Sn2OF5 (space group C2)
functional: ML-r²SCAN
estimated Eg: 2.12 eV